Neural-network predictions for real and hypothetical materials (not calculations):

| formula | symmetry | functional | result |
|---|---|---|---|
| CeAcMgN3 | P21/m, #11 | ML-r2SCAN + spin-orbit coupling | valence spin splitting 0.0 meV |
| Zr4Zn2In2GaGe2As | P-6m2, #187 | ML-r²SCAN | highest plasma frequency 2.6 eV |
| Rh5Cu10Si16 | F-43m, #216 | ML-r²SCAN | zero point energy 44 meV/atom |
| TaCoIn | F-43m, #216 | ML-r²SCAN | Poisson ratio 0.32 |